1. LaZnAsN (#160), (11-20) face: ML-r2SCAN meta-GGA γ_surf 0.6 J/m^2
2. C17H14O6S (#2), at a temperature of 300 K: ML-r2SCAN meta-GGA kL (no isotope scattering) 1.5 W/mK
3. barium iodate (Ba(IO3)2) (#5): ML-r2SCAN meta-GGA orientation-averaged linear expansion coefficient α(300 K) 18 ppm/K
4. Ba3Si4As6 (#11): ML-r2SCAN+rVV10 ΔHf -0.8 eV atom⁻¹
5. a-S14Se86: ML-HSE06 hybrid DFT (remark: a learned potential made the glass) estimated bandgap without tail states 2.3 eV
6. Au76Co10B14 amorphous alloy: ML-r2SCAN meta-GGA (remark: a learned potential made the glass) density (d) 14.1 g/cc
7. amorphous Ni81Si11Ti8 oxide: ML-r2SCAN+rVV10 (remark: a learned potential made the glass) density (d) 5.0 g/cc
8. Se (10-10)/CsAgO (100) interface: ML-r2SCAN+rVV10 (remark: this method failed a lab check) separation work 0.3 J/m^2
9. In2AlN3 (#44): ML-r2SCAN+rVV10 shear modulus G 74 GPa
10. CuVO3 (#12), at a temperature of 300 K: ML-r2SCAN meta-GGA kL (no isotope scattering) 3 W/mK
11. Cr (110) on MgF2 (101): ML-r2SCAN+rVV10 with HSE06 band edges n-SBH 2.9 eV
12. LiSrSnSbO6 (F-43m): ML-r2SCAN+rVV10 shear modulus G 90 GPa
13. crystalline ScWC2/a-HfO2 stack: ML-r2SCAN meta-GGA (remark: a learned potential made the glass; this method failed a lab check) Φm,eff 4.1 eV
14. amorphous 34.8Al2O3-29SiO2-26.1SnO2-10.1B2O3 (mol%): ML-r2SCAN with HSE06's shift (remark: a learned potential made the glass; this method failed a lab check) estimated Tauc-plot optical bandgap 4.3 eV
15. ScZnGe (P-62m), neutral Zn vacancy, Zn-rich: ML-r2SCAN meta-GGA defect formation enthalpy ΔHf 0.4 eV
16. PtGe (Cmcm): ML-r2SCAN meta-GGA estimated band gap Eg 0.0 eV
17. Pt (100)/CdP2 (100) interface: ML-r2SCAN+rVV10 (remark: this method failed a lab check) separation work 2.7 J/m^2
18. C16H20CuN14 (#2): ML-HSE06 hybrid DFT static εr 4.0
19. Zr4BN3 (#139), neutral N-site vacancy (V_N), N-rich: ML-r2SCAN+rVV10 defect formation enthalpy ΔHf 3.8 eV
20. CaIr2Zn9 (#141): ML-r2SCAN meta-GGA ħω_p 3.3 eV
21. amorphous 29.1La2O3-28.3Ta2O5-42.5SiO2 (mol%): an ML model of a learned potential mass per unit volume 5.9 g/cc
22. LaAlTeO6 (#102): ML-r2SCAN+rVV10 estimated band gap Eg 3.2 eV
23. MgCoPdPbSe6 (Imm2): ML-r2SCAN+rVV10 ΔHf -0.5 eV atom⁻¹
24. ScMnAsO6 (#62): ML-r2SCAN, quasi-harmonic to first order mean linear thermal expansion coefficient at 300 K from r2SCAN 6 ppm/K
25. a-Ge25Sr8Se67: ML-r2SCAN with HSE06's shift (remark: a learned potential made the glass; this method failed a lab check) estimated Tauc-plot optical bandgap 1.8 eV
26. In0.5625Al0.4375P/GaAs0.5P0.5 interface, coherently strained to (001)-oriented GaAs: ML-HSE06 with spin–orbit coupling (remark: this method failed a lab check) valence band offset Ev(In0.5625Al0.4375P) − Ev(GaAs0.5P0.5) -0.5 eV
27. amorphous As20Ga9Te71: ML-r2SCAN+rVV10 (remark: a learned potential made the glass) ΔE_form 0.0 eV atom⁻¹
28. NdAlGe2 (#63): ML-r2SCAN meta-GGA resistivity ρ at 300 K 31 μΩ·cm
29. Rh (111)/ML InSe contact: ML-r2SCAN+rVV10 unrelaxed W_sep 1.2 J/m^2
30. Ir3Sn/a-Al2O3 stack: ML-r2SCAN meta-GGA (remark: a learned potential made the glass) rigid work of separation 0.7 J/m^2
31. Au2Ni15Pd2 (#166): ML-r2SCAN meta-GGA ħω_p 5.2 eV
32. PdRe2O8 (#20), W at the Re position (W_Re), in the growth regime where the defect forms most readily: ML-r2SCAN with HSE06 band edges (remark: further charges may be stable) formation energy for EF in the middle of the band gap 1.3 eV